trigonal Mg₂CaN₂ (P-3m1, No. 164), native calcium interstitial (Caᵢ) by ML-HSE06 (remark: further charges may be stable) -> transition level above valence band (+1/0) 3.25 eV
Cr2Ti6O15 (P-1) by ML-r2SCAN+U -> mean electron effective mass 3.2 electron masses